Machine-learning estimates, not calculations

Fm-3m Cu(111) on R-3m KPrS2(10-14); surrogate r²SCAN+rVV10 (remark: this method failed a lab check: work of separation); W_sep: 0.9 J/m²
Im-3m Na(110) on P63/mmc MgMoN2(10-10); surrogate r²SCAN+rVV10 (remark: this method failed a lab check: work of separation); W_sep: 0.94 J/m²
SnO2(100) [P42/mnm]/InSb(110) [F-43m]; surrogate r²SCAN+rVV10; W_sep: 0.86 J/m²
P-3m1 ZrTe2(0001) on Cmcm Al2TiO5(011); surrogate r²SCAN+rVV10 (remark: this method failed a lab check: work of separation); W_sep: 0.2 J/m²
YB2(10-11) [P6/mmm]/MoTe2(0001) [P63/mmc]; surrogate r²SCAN+rVV10 (remark: this method failed a lab check: work of separation); W_sep: 0.83 J/m²
NbC(100) [Fm-3m]/Zr2Si(001) [I4/mcm]; surrogate r²SCAN+rVV10; W_sep: 3.16 J/m²
MoC(10-10) [P-6m2]/Ta(100) [Im-3m]; surrogate r²SCAN+rVV10; W_sep: 5.5 J/m²
CrO2(100) [P42/mnm]/MoTe2(001) [P21/m]; surrogate r²SCAN+rVV10; W_sep: 0.56 J/m²
PrOBr(001) [P4/nmm]/ZnO(10-10) [P63mc]; surrogate r²SCAN+rVV10; W_sep: 0.39 J/m²
TaSi2(10-10) [P6422]/MgSe2(110) [Pa-3]; surrogate r²SCAN+rVV10 (remark: this method failed a lab check: work of separation); W_sep: 2.07 J/m²
TiAl(001) [P4/mmm]/K2PtCl4(001) [P4/mmm]; surrogate r²SCAN+rVV10 (remark: this method failed a lab check: work of separation); W_sep: 0.21 J/m²
HoHg(110) [Pm-3m]/4H SiC(10-10); surrogate r²SCAN+rVV10 (remark: this method failed a lab check: work of separation); W_sep: 2.99 J/m²
Fd-3m ScNi2(111) on I4/mmm Pa(110); surrogate r²SCAN+rVV10; W_sep: 4.42 J/m²
Mg(0001) [P63/mmc]/SrMg2Bi2(10-11) [P-3m1]; surrogate r²SCAN+rVV10 (remark: this method failed a lab check: work of separation); W_sep: 0.62 J/m²
Co2FeAl(100) [Fm-3m]/Bi2O2Se(112) [I4/mmm]; surrogate r²SCAN+rVV10 (remark: this method failed a lab check: work of separation); W_sep: 1.85 J/m²
LaSe(100) [Fm-3m]/Te(10-10) [P3121]; surrogate r²SCAN+rVV10 (remark: this method failed a lab check: work of separation); W_sep: 1.33 J/m²
Zr2Se(010) [Pnnm]/MgI2(0001) [P-3m1]; surrogate r²SCAN+rVV10 (remark: this method failed a lab check: work of separation); W_sep: 0.43 J/m²
WP2(021) [Cmc21]/MgSiN2(100) [Pna21]; surrogate r²SCAN+rVV10 (remark: this method failed a lab check: work of separation); W_sep: 1.53 J/m²
NbIr(100) [P4/mmm]/NaCl(110) [Fm-3m]; surrogate r²SCAN+rVV10 (remark: this method failed a lab check: work of separation); W_sep: 0.92 J/m²
Zr9S2(001) [I41/amd]/Ta4N5(001) [I4/m]; surrogate r²SCAN+rVV10; W_sep: 3.39 J/m²
Pd3Te2(010) [Cmcm]/NbAu2(10-10) [P6/mmm]; surrogate r²SCAN+rVV10; W_sep: 3.41 J/m²
FePd(101) [P4/mmm]/Mg(0001) [P63/mmc]; surrogate r²SCAN+rVV10; W_sep: 2.77 J/m²
Ti2InN(0001) [P63/mmc]/Sc5Ge3(10-10) [P63/mcm]; surrogate r²SCAN+rVV10; W_sep: 3.77 J/m²
YVO4(110) (zircon structure) covered by Hf(0001); surrogate r²SCAN+rVV10 (remark: this method failed a lab check: a work of adhesion's change between two substrates); W_sep: 2.6 J/m²